## (103)-oriented Ba<sub>2</sub>ZnF<sub>6</sub> surface (space group I4/mmm), from the bulk band edges
ML-HSE06 results
E<sub>vac</sub> − E<sub>VBM</sub>: 8.4 eV